formula & symmetry & theory & bulk modulus [GPa] \\
\hline
Rb$_2$Ge$_2$Se$_5$ & No. 8 & ML-r²SCAN+rVV10 & 14.5 \\
Ac$_8$ZnNi$_3$O$_{16}$ & No. 14 & ML-r2SCAN & 125 \\
FeSnTeSe & No. 25 & ML-r²SCAN+rVV10 & 40.0 \\
MgSc$_6$Pb$_2$Se$_{14}$ & No. 143 & ML-r2SCAN & 50.3 \\